crystal, space group, theory, room-temperature resistivity [μΩ-cm]
C13 Mo4 Pd1 Ti8 Zr2, "P4/nbm, no. 125", ML-r2SCAN, 74